# Neural-network predictions for real and hypothetical materials (not first-principles results)

According to ML-r2SCAN+rVV10, amorphous B46Si27Y27 oxynitride with 50% N (remark: a learned potential made the glass) has a modulus of elasticity of 107 GPa. At the ML-r2SCAN+rVV10 level, the (01-12) surface of LiYO2 in R-3m (from the bulk band edges) shows an ionization energy of 5.3 eV. At the ML-r2SCAN level, CaSe6Br2 in P-1 shows a predicted band gap of 1.4 eV. According to ML-r2SCAN+rVV10, the (10-14) surface of RaSrTe2 in R-3m has an ionization energy of 4.5 eV. At the ML-r2SCAN+rVV10 with HSE06 band edges level, interstitial S in Sb4P8Se9S9 in P21/m (in the growth that favours it most) (remark: further charges may be stable) shows a midgap formation energy of 0.7 eV. According to ML-r2SCAN+rVV10, Imm2 Cu2GeTe3(010) on P-421m BaS3(001) (remark: this method failed a lab check) has a work of separation (WoS) of 0.4 J/m2. According to ML-r2SCAN+U, TiIrO4 in P-42c has a bulk modulus K of 257 GPa. At the ML-r2SCAN and HSE06 level, Ba4B2ON4 in Cmce shows a static relative permittivity of 17.